Machine-learning estimates, not calculations

We ran ML-hybrid DFT (HSE06) on the Sn_{Hf}–Co_{i} complex in monoclinic hafnium oxide (remark: shallow levels aren't counted) and found that its transition level above valence band (+1/0) is 3.93 eV.